None of the values below was calculated or measured; each is a machine-learned estimate of what the named method would yield. Some random noise has been added.

For a single B interstitial at the interface between Rh2Ge (Co2Si type) and silicon (100) (remark: an idealized interface), the ML-r2SCAN best-site segregation energy is -3.48 eV.
Note that the ML-r2SCAN solute segregation energy (energy with the dopant at its preferred interface site less that with it in the semiconductor) for As on a host lattice site at the interface of germanium (110) with an overlayer of tungsten disilicide (remark: an idealized interface) is -0.98 eV.
Entry for the Ag_i defect in the interfacial region of Hf5Ge3/silicon (111) (remark: an idealized interface): ML-r2SCAN interface segregation energy (referenced to the dopant inside the semiconductor, negative if the best interface site attracts it) = about -2.67 eV.
Note that the ML-r2SCAN interfacial dopant segregation energy for the a-Ta0.8Zr0.2O2.4/SiGe3 (001) interface with a single Mo interstitial (remark: an idealized interface; a learned potential made the glass) is -0.48 eV.
For reference, the ML-r2SCAN dopant segregation energy (positive if the dopant prefers the semiconductor interior to every interface site) for substitutional Mg on the Si site at the boundary between SiGe (100) and a film of YGe (CrB type) (remark: an idealized interface) is -1.0 eV.
For the interfacial segregation energy (energy at the preferred interface site, taking the semiconductor interior as zero) of Au at an interstitial site at the interface of dimolybdenum carbide on SiGe (100) (remark: an idealized interface), ML-r2SCAN yields about -2.65 eV.
Checked the ML-r2SCAN interfacial dopant segregation energy for one In atom in place of a host Si atom located at the silicon (110)/iron tetraboride boundary (remark: an idealized interface) and got -1.23 eV.
